Zn4V2O9 (P-3c1, No. 165); ML-r2SCAN meta-GGA; 12 component of the elastic stiffness tensor in Voigt notation 164 GPa
ordered Cs0.5Na0.5LaCl4 (R-3, No. 148); ML-r²SCAN+rVV10; ab-plane effective electron mass 32 m_0
HfCr6Te6Se4 (C2/m, No. 12); ML-r2SCAN meta-GGA; magnetic polarization J 0.584 T
K4ScAlH2O6 (P2_1, No. 4); ML-r²SCAN + spin-orbit coupling; linear spin-splitting coefficient for holes 0.0562 eV Å
Y2SiO5 (C2/c, No. 15), point defect Cr_Si; ML-r²SCAN, against HSE06's band edges; depth of the defect's deepest level from the nearer band edge 2.74 eV
BSbO4 (C2/c); ML-r2SCAN meta-GGA; lattice vibrational free energy at 1000 K -116 meV/atom
CaMg2Rh4Al (Pc, No. 7); ML-r2SCAN meta-GGA; longitudinal acoustic velocity 5.29 km s⁻¹
ScHf5P5 (C2/m, No. 12); ML-r2SCAN meta-GGA; small-sphere absorption in water over the 400–700 nm range 15.7 μm²/μm³
ZrPtGe (F-43m, No. 216); ML-r2SCAN meta-GGA; predicted band gap volume deformation potential -1.32 eV
Si18H16FNO2S2 (P-1, No. 2); ML-r²SCAN+rVV10 shifted to the HSE06 gap; predicted absorption threshold measured from the band-gap energy 0.104 eV
Rh2Ni9Au (P4/mmm); ML-r2SCAN meta-GGA; hyperbolic bandwidth 0.000 eV
Ca8Hf7RuO24 (P-1); ML-r²SCAN0; maximum local moment m_max 1.24 μB